Values estimated by a neural network for possibly hypothetical materials (not simulated directly):

ML-DFT-r2SCAN gives WMnRuGa [F-43m] a plasma frequency ωp of 2.05 eV.

ML-DFT-r2SCAN gives Fe7Cu6Si3 [P4/mmm] a plasma frequency ωp of 4.13 eV.

ML-DFT-r2SCAN gives Zn3Ga12Al [P4/mmm] a plasma frequency ωp of 9.52 eV.

ML-DFT-r2SCAN gives RhAg5 [C2/m] a plasma frequency ωp of 5.17 eV.

ML-DFT-r2SCAN gives Sc2FeCo2PdZn2 [P4/nmm] a plasma frequency ωp of 3.32 eV.

ML-DFT-r2SCAN gives SrZn2Al5 [Immm] a plasma frequency ωp of 5.08 eV.

ML-r2SCAN+rVV10 predicts that SrZrBi2 [R-3m] has a plasma frequency ωp of 2.30 eV.

ML-r2SCAN+rVV10 predicts that KRbMn2Sb4Rh2 [P3m1] has a plasma frequency ωp of 3.09 eV.